ML-HSE06+SOC gives In0.5Ga0.5P/Al0.6875Ga0.3125As0.625Sb0.375 on GaAs(001) (remark: this method failed a lab check) a valence band offset of In0.5Ga0.5P with respect to Al0.6875Ga0.3125As0.625Sb0.375 of -0.74 eV.
ML-r²SCAN predicts that melt-quenched amorphous Co0.56B0.12P0.32 (remark: a learned potential made the glass; the modulus is about 15% above a fully relaxed glass's) has a Young's modulus of 174 GPa.
ML-HSE06 gives melt-quenched amorphous Al0.77Si0.17La0.06O1.59 (remark: a learned potential made the glass) an estimated energy gap including band tails of 5.42 eV.
ML-r²SCAN predicts that Ba35Sr7Mg28ScPd3 [Cmcm] has an intrinsic resistivity at 300 K of 131 μΩ-cm.
ML-r2SCAN+rVV10 predicts that melt-quenched amorphous Sn0.11As0.41Sb0.15Te0.33 (remark: a learned potential made the glass) has a Young's modulus of 26.3 GPa.
ML-r²SCAN gives NbIr in contact with 4H-SiC(0001) a specific interface energy γi of 1.08 J/m^2.
an ML model of a dielectric-dependent hybrid+SOC predicts that a β-In0.5Al1.5O3/β-In0.25Al0.75GaO3 heterostructure grown on β-Ga2O3(−201) (remark: this method failed a lab check) has a conduction band offset of β-Al0.75In0.25GaO3 with respect to β-Al1.5In0.5O3 of -0.49 eV.
ML-r2SCAN+rVV10 gives Y2In3Te11Au7 [R3] a me* of 0.250 m_0.
ML-r2SCAN+rVV10 gives CsAlP2Se3S4 [P2_1] an estimated band gap Eg of 2.36 eV.
an ML model of a learned potential gives amorphous Si49La40Mg11 oxide a density (d) of 4.27 g/cm3.
ML-r²SCAN predicts that the (010) Co4Ni3 surface [I-4m2] has a work function of 4.67 eV.
ML-r2SCAN+U predicts that TlFeAlF6 [C2] has a me* of 1.46 m_0.
ML-r²SCAN predicts that SiO2 with a NiBa metal gate (remark: a learned potential made the glass; this method failed a lab check) has a metal gate effective work function of 2.82 eV.
ML-r²SCAN gives the (201) V2AuTm surface [Pnma] a work function of 3.64 eV.
ML-r²SCAN gives Ca3ZnO4 [Cmmm] (at T = 300 K) a lattice thermal conductivity without isotope scattering of 2.89 W/m-K.
ML-r2SCAN+rVV10 with HSE06 band edges gives P-6m2 NbN(10-12) on Fm-3m CdO(100), fit 2 (remark: this method failed a lab check) an electron injection barrier of -1.07 eV.
ML-r2SCAN with HSE06 band edges predicts that a Sn-on-Zn substitution in cubic Zn2Ti3O8 (remark: further charges may be stable) has a (+1/0) donor level above the valence band of 3.91 eV.
ML-r²SCAN predicts that Ca2Zr3N4 [C2/m] has an intrinsic resistivity at 300 K of 41.2 μΩ-cm.
an ML model of the study of adsorption in HSE06 (starting from r2SCAN's structures) gives the (100) barium aluminum niobate surface [Fm-3m] a HSE06 adsorption energy of OH of 0.87 eV.
ML-HSE06 predicts that the (311) Ag2MnF6 surface [Fm-3m] (from the bulk band edges) has an IP of 8.65 eV.
ML-r2SCAN+rVV10 gives the (0001) TiV3Se8 surface [R-3m] a γ_surf of 0.17 J/m^2.
ML-DD-RSH-CAM with spin-orbit coupling gives gold(I) bromide [Cmcm] an estimated band gap Eg of 2.64 eV.
ML-r2SCAN+rVV10 with HSE06 band edges predicts that a Sr-on-Rb substitution in RbBaNpS4 [I4mm] (remark: further charges may be stable) has a (+1/0) donor level above the valence band of 1.42 eV.
ML-r2SCAN+rVV10 with HSE06 band edges predicts that a missing O atom in KAgO [I4/mmm] (remark: further charges may be stable) has a (+1/0) donor level above the valence band of 0.67 eV.